largely disordered AgZr on amorphous ZrO2; ML-DFT (r2SCAN) (remark: a learned potential made the glass; this method failed a lab check); effective work function 3.62 eV
Nb0.65In0.21Mo0.14 glass; ML-DFT (r2SCAN) (remark: a learned potential made the glass; the modulus is about 15% above a fully relaxed glass's); E-modulus 108 GPa